Calculated results with some random noise added

| compound | symmetry | system | functional | remark | result |
|---|---|---|---|---|---|
| m-HfO2 | - | Li-Sc pair (Li_i–Sc_Hf) | approximate HSE06 | - | pairing energy (isolated defects minus complex) for Sc_Hf^× + Li_i^• -> (Sc_Hf–Li_i)^• -0.01 eV |
| cuprite (Cu2O) | - | H-vacancy pair (H_i–v_Cu) | approximate HSE06 | the host may rearrange around H_i(-1) | pairing energy (isolated defects minus complex) for n-type limit, EF = Ec 0.93 eV |
| InGaZnO4 | P2/m, No. 10 | vacancy-N pair (v_In–N_O), alloy with ordered site occupancy | approximate HSE06 | the host may rearrange around v_In(0) | pairing energy (isolated defects minus complex) for N_O^• + v_In^× -> (N_O–v_In)^• 4.84 eV |
| cubic Sc2O3 | - | Zr-N pair (Zr_Sc–N_O) | approximate HSE06 | - | pairing energy (isolated defects minus complex) for N_O^• + Zr_Sc^• -> (N_O–Zr_Sc)^•• -0.31 eV |